Estimated by a model fitted to DFT

We ran ML-estimated r²SCAN+rVV10 on the Ti2GaC(0001)/YbIn(111) interface and found that its ideal work of separation is 3.02 J m-2. We ran ML-estimated r²SCAN+rVV10 on the YAg(110)/BaPd(010) interface and found that its ideal work of separation is 1.1 J m-2. We ran ML-estimated r²SCAN+rVV10 on P4/mmm Sr2Nb5O9(001) on C2/c Ba2ZnO3(001) (remark: this method failed a lab check: work of separation) and found that its ideal work of separation is 1.41 J m-2. We ran ML-estimated r²SCAN+rVV10 on the HgCdO2(11-1)/RbBr(100) interface and found that its ideal work of separation is 0.44 J m-2. We ran ML-estimated r²SCAN+rVV10 on I4/mmm Y2BiO2(001) on Pm-3m Ti3AlC(100) and found that its ideal work of separation is 2.32 J m-2. We ran ML-estimated r²SCAN+rVV10 on P-6m2 ZrTe(10-11) on Pm-3m HoRh(110) and found that its ideal work of separation is 2.39 J m-2. We ran ML-estimated r²SCAN+rVV10 on the Ta2C(01-11)/cubic CdS(100) interface (remark: this method failed a lab check: work of separation) and found that its ideal work of separation is 2.41 J m-2. When I-4 Ni3P(110) on P-4m2 InGaSb2(001) [zincblende (100)] is calculated with ML-estimated r²SCAN+rVV10 (remark: this method failed a lab check: work of separation), the ideal work of separation is 1.55 J m-2. We ran ML-estimated r²SCAN+rVV10 on the Ir4Si5(001)/PbF4(001) interface (remark: this method failed a lab check: work of separation) and found that its ideal work of separation is 3.79 J m-2. When R-3 Ba2BiSbO6(10-11) on R-3m Ca2Pt3O8(0001) is calculated with ML-estimated r²SCAN+rVV10, the ideal work of separation is 1.5 J m-2. When Ir(001) on MoSi2(001) (molybdenum disilicide type) is calculated with ML-estimated r²SCAN+rVV10 (remark: this method has passed no lab check, and failed one on pairs that react), the ideal work of separation is 5.36 J m-2. We ran ML-estimated r²SCAN+rVV10 on C2/m Ni3Sn4(100) on P4/mmm CuAu(001) and found that its ideal work of separation is 3.17 J m-2. We ran ML-estimated r²SCAN+rVV10 on R-3m KPrO2(0001) on P63mc ZnS(10-10) [4H polytype] and found that its ideal work of separation is 0.59 J m-2. When the Mg2Sn(110)/Ba3MgNb2O9(11-20) interface is calculated with ML-estimated r²SCAN+rVV10, the ideal work of separation is 0.97 J m-2. When Ga(010) on TiO2(101) (anatase structure) is calculated with ML-estimated r²SCAN+rVV10 (remark: this method failed a lab check: a work of adhesion's change between two substrates), the ideal work of separation is 0.58 J m-2. When the ZrW2(100)/ZrSi2(001) interface is calculated with ML-estimated r²SCAN+rVV10, the ideal work of separation is 4.09 J m-2.